# Estimates from a network trained on simulations for real and hypothetical materials

Q: What does ML-r2SCAN give for hexagonal BeLa3SbS7 (P6_3) (for T = 300 K)?
A: The isotopically pure lattice thermal conductivity is 1.17 W/(m K).

Task: estimate the ML-r2SCAN with HSE06 band edges result for a scandium vacancy (VSc) in orthorhombic YScO3 (Cmc2_1) (under the most favorable growth conditions for the defect) (remark: further charges may be stable).
Answer: formation energy with Fermi level in mid gap 1.46 eV

Q: What does ML-r2SCAN+rVV10 give for 1L MoSe2/TaSe2?
A: The unrelaxed work of separation is 0.32 J/m².

Task: estimate the ML-r2SCAN result for the (100) facet of tetragonal potassium tetrahydroborate (P4_2/nmc) (from the bulk band edges).
Answer: ionization potential 7.21 eV

Q: What does ML-r2SCAN give for La2Mg3Rh2 (C2/m)?
A: The predicted band gap is 0.00 eV.

Q: What does ML-r2SCAN+rVV10 with HSE06 band edges give for the tetragonal Ca2ZnN2 (001)/cubic PbSe (110) heterojunction?
A: The valence offset (film less substrate) is 0.28 eV.

Q: What does ML-r2SCAN+rVV10 give for R-3m CdCl2(0001) on Pmn21 Cu3AsS4(010) (remark: this method failed a lab check)?
A: The work of separation is 0.22 J/m².

Q: What does ML-r2SCAN with HSE06 band edges give for IrTe2 on top of GaAs (100) (remark: this method failed a lab check)?
A: The electron barrier is 0.85 eV.